Properties predicted by machine learning for possibly hypothetical materials.

With ML-HSE06, we obtain for Co2Cu3SiRh2Au (space group Cm) an estimated electronic band gap of 0.00 eV. With ML-HSE06, we obtain for RbTl2ZnCl5 (space group No. 140) an estimated electronic band gap of 4.25 eV. Calculations on Y2SnAt2 (space group No. 164) with ML-HSE06 yield an estimated electronic band gap of 0.24 eV. Calculations on Nd(OH)2Br (space group No. 11) with ML-GW (G0W0@r2SCAN) (remark: 4f levels left out) yield an estimated electronic band gap of 6.76 eV. With ML-HSE06, we obtain for Cs2Rb3InB6I6Cl12 (space group No. 12) an estimated electronic band gap of 4.08 eV. Calculations on SbB3Se6 (space group No. 5) with ML-HSEsol yield an estimated electronic band gap of 2.07 eV. With ML-HSE06, we obtain for Ba2TaVS6 (space group No. 11) an estimated electronic band gap of 1.06 eV. With ML-HSE06, we obtain for K2Pb3O4 (space group No. 1) an estimated electronic band gap of 2.33 eV. With ML-G0W0 with spin-orbit coupling, we obtain for CsSr4(AsO4)3 (space group No. 173) an estimated electronic band gap of 6.74 eV. With ML-GW (G0W0@r2SCAN), we obtain for HgIn4P4S (space group No. 160) an estimated electronic band gap of 1.16 eV. With ML-HSE06, we obtain for Ba8GaN2 (space group No. 12) an estimated electronic band gap of 0.00 eV. Calculations on CaIr2Ge2 (space group No. 129) with ML-HSE06 yield an estimated electronic band gap of 0.00 eV. Calculations on Hg3ZrS2F6 (space group No. 164) with ML-DD-r2SCANH with spin-orbit coupling yield an estimated electronic band gap of 5.75 eV. With ML-HSE06, we obtain for NiB4O7 (space group No. 31) an estimated electronic band gap of 4.94 eV. With ML-DD-r2SCANH with spin-orbit coupling, we obtain for CsLiTlSb (space group No. 160) an estimated electronic band gap of 0.99 eV. Calculations on Sc2Al2Ge2Se5O5 (space group No. 10) with ML-HSE06 yield an estimated electronic band gap of 1.94 eV.